Estimates from a network trained on simulations for possibly hypothetical materials (not calculations)

| formula | symmetry | system | functional | remark | result |
|---|---|---|---|---|---|
| germanium aluminum oxynitride glass (Al/(Ge+Al) = 0.47, N/(N+O) = 0.21) | - | - | an ML model of a learned potential | - | density 3.53 g/cm³ |
| Sr4Pd2Ga5 | P2/m | - | ML-r2SCAN meta-GGA | - | shear modulus 20.2 GPa |
| NbPd$_{3}$/InP(100) Schottky contact | - | - | ML-r2SCAN with HSE06 band edges | this method failed a lab check | electron barrier 0.39 eV |
| sodium beryllium sulfide (Na$_{2}$BeS$_{2}$) | Ibam | (101) facet, from the bulk band edges | ML-HSE06 hybrid DFT | - | ionization energy 5.50 eV |
| In(101)/Ta$_{2}$Si(101) | - | - | ML-r2SCAN+rVV10 | this method failed a lab check | work of separation 2.46 J/m² |
| strontium fluoride (SrF$_{2}$) | Pnma | F-site vacancy ($\mathrm{V_{F}}$) | ML-HSE06 hybrid DFT | further charges may be stable | transition level above valence band (0/-1) 8.50 eV |
| Sr3Ca3B4N8 | P1 | - | ML-r2SCAN meta-GGA | - | estimated band gap 2.56 eV |
| Mo$_{2}$GaC(0001) on top of ZnSe(110) | - | - | ML-r2SCAN+rVV10 with HSE06 band edges | this method failed a lab check | electron barrier 0.31 eV |
| Pb8H9NO3 | P21 | - | ML-HSE06 hybrid DFT | - | estimated band gap 1.90 eV |
| amorphous Hf86Zr11Ta3 oxide | - | - | ML-r2SCAN+rVV10 | a learned potential made the glass | formation energy -3.71 eV/atom |
| Sr2AlCu3Si4Pt2 | P4/mmm | - | ML-r2SCAN meta-GGA | - | shear modulus 52 GPa |
| MoP(10-11)/La$_{2}$TiO$_{5}$(100) interface | - | - | ML-r2SCAN+rVV10 | this method failed a lab check | work of separation 1.57 J/m² |
| amorphous Ta76B24 oxide | - | - | ML-r2SCAN with HSE06's shift | a learned potential made the glass; this method failed a lab check | estimated Tauc gap 4.76 eV |
| Cu(111) on SrO(110) (rock salt structure) | - | - | ML-r2SCAN+rVV10 with HSE06 band edges | - | electron barrier 1.86 eV |
| Mg2Al2TeO4 | P-3m1 | (0001) surface | ML-r2SCAN+rVV10 | - | work function 4.18 eV |
| amorphous Si75Ca18Co7 oxide | - | - | ML-r2SCAN meta-GGA | a learned potential made the glass | static dielectric constant 5.77 |
| Y3Ga5SiO14 | P321 | - | ML-r2SCAN meta-GGA | - | mean lattice thermal conductivity with one isotope of each element at 300 K by the Boltzmann equation in r2SCAN 1.09 W/(m K) |
| SrAl2O4 | P21/c | Co on Al's site, in the growth that favours it most | ML-r2SCAN with HSE06 band edges | further charges may be stable | formation energy with Fermi level in mid gap 0.76 eV |
| Cu15PbSi8O32 | P1 | - | ML-r2SCAN meta-GGA | - | electronic permittivity by r2SCAN 4.07 |
| BaAg$_{2}$GeTe$_{4}$ | I-42m | - | ML-HSE06 hybrid DFT | - | formation energy -0.63 eV/atom |
| magnesium molybdenum nitride (Mg$_{3}$MoN$_{4}$) | P2$_{1}$/m | - | ML-r2SCAN meta-GGA | - | mean electron effective mass 1.69 m_e |
| In$_{0.25}$Al$_{0.625}$Ga$_{0.125}$As$_{0.25}$P$_{0.75}$/Mg$_{0.875}$Cd$_{0.125}$S grown on Ge$_{0.96875}$Sn$_{0.03125}$(110) | - | - | ML-HSE06 + spin-orbit coupling | this method failed a lab check | hole barrier from the first layer into the second 1.95 eV |
| RaGe3 | P-4m2 | (102) surface | ML-r2SCAN+rVV10 | - | surface energy 0.57 J/m2 |
| lanthanum terbium iron hydride (La$_{4}$Tb$_{2}$Fe$_{3}$H$_{15}$) | P4$_{2}$/mmc | - | ML-r2SCAN meta-GGA | - | shear modulus 47.6 GPa |
| Be$_{2}$Si$_{2}$AgSb$_{7}$ | P1 | - | ML-r2SCAN+rVV10 | - | bulk modulus 55 GPa |
| MgSn$_{2}$Bi intermetallic | P2$_{1}$/m | (100) facet | ML-r2SCAN+rVV10 | - | surface energy 0.48 J/m2 |
| Eu$_{2}$Sc$_{2}$NO$_{3}$ | P4/m | (501) facet | ML-r2SCAN meta-GGA | - | surface energy 1.05 J/m2 |
| Al$_{0.72}$Ti$_{0.17}$Si$_{0.11}$O$_{1.64}$ glass | - | - | ML-r2SCAN+rVV10 | a learned potential made the glass | formation energy -3.20 eV/atom |
| Ba$_{3}$Cd$_{2}$As$_{2}$Se$_{2}$ | R-3m | neutral Se-site vacancy ($\mathrm{V_{Se}}$), Se-rich limit | ML-r2SCAN+rVV10 | - | formation energy 4.97 eV |
| TaVS5 | P-1 | - | ML-HSE06 hybrid DFT | - | estimated band gap 0.39 eV |
| Ba2InNpS6 | P21/c | (001) surface | ML-r2SCAN meta-GGA | - | ionization energy 4.94 eV |
| barium tin oxide (Ba$_{3}$SnO$_{5}$) | P4/mmm | - | ML-r2SCAN meta-GGA | - | bulk modulus 88 GPa |